Predictions of a model fitted to DFT for known or invented materials (not simulated directly):

At the ML-r2SCAN+rVV10 level, a neutral P vacancy defect in Nb8U3Pr15P24N2 (space group #156) (P-rich regime) shows a defect formation energy of 2.90 eV.

At the ML-DFT-r2SCAN level, a neutral N vacancy defect in tin zinc nitride (Sn5Zn3N) (space group #193) (N-rich regime) shows a defect formation energy of 0.49 eV.

According to ML-DFT-r2SCAN, a neutral O vacancy defect in calcium europium oxide (Ca3EuO4) (space group #123) (O-rich regime) has a defect formation energy of 6.89 eV.

According to ML-r2SCAN+rVV10, a neutral Zr vacancy defect in strontium zirconium gallium sulfide (SrZr7Ga4S21) (space group #2) (Zr-rich regime) has a defect formation energy of 7.29 eV.

At the ML-r2SCAN+rVV10 level, a neutral Ge vacancy defect in Ga4Ge2PS9 (space group #66) (Ge-rich regime) shows a defect formation energy of 0.73 eV.

At the ML-DFT-r2SCAN level, a neutral C vacancy defect in barium indium carbide (Ba3InC) (space group #127) (C-rich regime) shows a defect formation energy of 0.65 eV.

At the ML-r2SCAN+U level, a neutral Au vacancy in CaP3Au7 (space group Pnma) (Au-rich) shows a defect formation energy of 0.40 eV.

According to ML-DFT-r2SCAN, a neutral vanadium vacancy defect in indium vanadium molybdenum oxide (InVMo2O8) (space group #164) (V-rich regime) has a defect formation energy of 6.80 eV.

According to ML-r2SCAN+rVV10, a neutral Cu vacancy defect in BeCu2GeTe3S (space group #8) (Cu-rich regime) has a defect formation energy of 0.19 eV.

According to ML-DFT-r2SCAN, a neutral Li vacancy defect in ordered Na0.5Li0.5BNH5 (space group #2) (Li-rich regime) has a defect formation energy of 3.90 eV.

At the ML-DFT-r2SCAN level, a neutral B vacancy defect in ruthenium boride (Ru2B) (space group #140) (B-rich regime) shows a defect formation energy of 1.34 eV.

According to ML-DFT-r2SCAN, a neutral N vacancy defect in zinc copper nitride (Zn3CuN) (space group #63) (N-rich regime) has a defect formation energy of 0.77 eV.